Estimates, from a fitted model

compound | ML-estimated band gap [eV]
Ho2Al2SiO8: 6.94
VAg3Se4: 1.06
Si0.94Zn0.06: 1.07
Al0.85Ga0.15As0.73Sb0.27: 1.71
As2KO6Sb: 3.68
Ca0.1Cu2.9GeS4: 1.58
Cu2GeSe2.59S0.41: 1.02
BaBi2O4: 3.00